1. La2Zn3Ga7Pd (P-4m2): ML-r2SCAN interband contribution to ε2 at 1 eV 40.7
2. yttrium chromate(VI) (Fddd): ML-r²SCAN shifted to the HSE06 gap double refraction at long wavelengths 0.070
3. LaHf2Al5 (Immm): ML-r2SCAN interband contribution to ε2 at 3 eV 16.1
4. osmium tetrabromide(011) surface (P2/c): ML-r²SCAN+rVV10 estimated band gap at the surface 0.27 eV